Machine-learning estimates, not calculations

formula & space group & case & functional & remark & result \\
\hline
rutile SnO2 & - & Mg_Sn substitution paired with Si on the Sn site & ML-predicted HSE06 & - & neutral complex dissociation energy 0.93 eV \\
C & Fd-3m & Ga on C's site next to Mg on C's site & ML-HSE06 & shallow levels aren't counted & energy of the 0/-1 transition above the valence band top 1.68 eV \\
Al2O3 & - & vacancy-mediated Te_O (V_O partner) carrying total charge 0, corundum & ML-estimated r2SCAN & - & kinetic barrier to long-range diffusion 5.14 eV \\
monoclinic HfO2 & P21/c & F_i-Li_i complex & ML-estimated HSE06 & - & binding energy (positive if they attract) (Fermi level at the conduction band's bottom) 0.16 eV \\
monoclinic ZrO2 & P21/c & one W atom in place of a host Zr atom and the F_O substitutional defect side by side & estimated HSE06 & shallow levels aren't counted & +3/+2 level, VBM-referenced 2.74 eV \\
wurtzite AlN & - & Fe_Al-Li_Al pair & ML-HSE06 & shallow levels aren't counted & -1/-2 charge-state transition energy above the VBM 1.94 eV \\
YF3 & Pnma & +4 state of interstitial Sn, orthorhombic & estimated r2SCAN & - & hopping barrier for long-range diffusion 2.13 eV \\
4H-SiC & - & nitrogen replacing a carbon atom beside aluminum substituting for silicon & surrogate HSE06 & - & stabilization energy of the pair in Al_Si(-1) + N_C(+1) → Al_Si–N_C(0) 0.96 eV \\
monoclinic Ga2O3 & - & Te_O substitutional defect with the Cu interstitial as its nearest neighbour & ML-HSE06 & shallow levels aren't counted & +4/+2 thermodynamic level below the CBM 3.19 eV \\
zinc-blende CdTe & - & O in place of one Te atom paired with an Y atom occupying a Cd site & surrogate HSE06 & - & binding energy (positive if they attract) (between neutral defects) 0.37 eV \\
zinc-blende AlAs & - & Ca on the Al sublattice and P on the Al sublattice side by side & surrogate HSE06 & - & association energy for Ca_Al(-1) + P_Al(+2) → Ca_Al–P_Al(+1) 0.98 eV \\
α-Ge & - & Al replacing a Ge atom paired with Zn at a Ge site & ML-HSE06 & shallow levels aren't counted & -1/-2 level relative to the VBM 0.28 eV \\
2H-WSe2 & P63/mmc & Na_W substitutional defect and the N_Se substitutional defect side by side & surrogate HSE06 & shallow levels aren't counted & -2/-3 thermodynamic level below the CBM 0.35 eV \\
TaN & P-6m2, no. 187 & diffusion of nitrogen-site vanadium via nitrogen vacancies, WC-type & estimated r2SCAN meta-GGA & - & migration barrier 4.73 eV \\
wurtzite GaN & P63mc & O substituting for N next to one Te atom in place of a host N atom & ML-predicted HSE06 & - & binding energy when E_F lies at the conduction band's bottom -0.11 eV \\
GaP & F-43m & I_P with a neighbouring V_P, q = +1, zinc-blende & estimated r2SCAN & - & activation energy for migration 3.13 eV \\
bixbyite In2O3 & - & F on the O sublattice and substitutional Be on the In site side by side & estimated HSE06 & - & binding energy evaluated at mid-gap 0.9 eV \\
sinoite (Si2N2O) & - & K on Si's site next to interstitial Be & surrogate HSE06 & - & binding energy (positive if they attract) (K_Si(-2) + Be_i(+2) → K_Si–Be_i(0)) 4.1 eV \\
wurtzite BeO & P63mc & C_Be-Ga_O pair & surrogate HSE06 & shallow levels aren't counted & ε(-1/-2) referenced to the valence band edge 6.78 eV \\
litharge-type SnO & - & Na on Sn's site next to Zr on Sn's site & ML-estimated HSE06 & - & binding energy (Fermi level at mid-gap) 0.01 eV \\
diamond cubic Si & - & Ge atom occupying a Si site paired with interstitial Mn & surrogate HSE06 & shallow levels aren't counted & ε(+2/+1) − E_V 0.34 eV \\
rock-salt MgO & - & B_Mg-C_Mg complex & ML-estimated HSE06 & shallow levels aren't counted & transition level above valence band (-1/-2) 5.32 eV \\
anatase (TiO2) & - & nearest-neighbor pair of an extra, interstitial N atom and an Ag_Ti substitution & ML-HSE06 & shallow levels aren't counted & energy of the +2/0 transition above the valence band top 1.9 eV \\
α-quartz SiO2 & - & single Cu interstitial with the F_O substitutional defect as its nearest neighbour & estimated HSE06 & shallow levels aren't counted & ε(+3/+2) − E_V 0.61 eV \\
rhombohedral perovskite LaAlO3 & - & Cu_La-O_Al pair & ML-estimated HSE06 & - & energy lowering upon pairing, Cu_La(-2) + O_Al(-2) → Cu_La–O_Al(-4) 0.16 eV \\
cuprite Cu2O & - & B_Cu-Si_Cu complex & surrogate HSE06 & shallow levels aren't counted & E(+2/+1) − E_VBM 0.73 eV \\
SiGe, ordered as zinc blende (the real alloy is random) & - & Zn at a Ge site beside substitutional Sn on the Ge sublattice & ML-HSE06 & - & equilibrium binding energy at the conduction band's bottom -0.01 eV \\
hafnon, HfSiO4 & - & Mg on Si's site next to a vacancy of Si & surrogate HSE06 & - & pair binding energy (Mg_Si(-2) + v_Si(0) → Mg_Si–v_Si(-2)) 0.66 eV \\
zinc-blende ZnSe & F-43m & Fe in place of one Zn atom paired with Si replacing a Zn atom & ML-HSE06 & shallow levels aren't counted & +2/0 level, VBM-referenced 2 eV \\
h-BN & P63/mmc & extra F atom between lattice sites as a nearest neighbour of substitutional Si on the B site & ML-predicted HSE06 & shallow levels aren't counted & transition level for 0/-2 relative to the VBM 4.78 eV \\
InP & - & Cu_i [+2], zinc-blende & ML-r2SCAN & - & hopping barrier for long-range diffusion 0.69 eV \\
bulk 2H-MoS2 & - & W atom at an interstitial site in the +2 charge state & ML-r2SCAN & - & diffusion barrier 1.23 eV \\